Machine-learning estimates for materials that may not exist.

When Ag4Y3AsS8 [No. 166] is calculated with ML-r2SCAN shifted to the HSE06 gap, the optical anisotropy Δn (589 nm) is 0.37.
We ran ML-r²SCAN on V3Zn4Pd7Au6 [Cmce] and found that its interband ε_2 at 1.25 eV is 38.2.
When BaCa3O4 [No. 221] is calculated with ML-r2SCAN shifted to the HSE06 gap, the threshold energy for direct absorption of 10 per micrometer is 5.03 eV.
When YbGd6Er2Re3O18 [No. 139] is calculated with ML-r²SCAN (remark: 4f moments left out), the magnetic polarization J is 0.005 T.
When LiCuAsO4 [No. 84] is calculated with ML-r2SCAN+U shifted to the HSE06 gap, the optical anisotropy Δn (589 nm) is 0.073.
When P-421c Pd4Se(100) on I-4 ZnIn2Se4(100) is calculated with ML-r2SCAN+rVV10, the closest atomic contact across the interface is 2.41 Å.
We ran ML-r²SCAN on ScCuZn2 [No. 63] and found that its estimated band gap with SOC is 0.00 eV.
When Rb2Cd2SbAs [No. 99] is calculated with ML-r2SCAN+rVV10 shifted to the HSE06 gap, the estimated absorption onset relative to the band gap is 0.509 eV.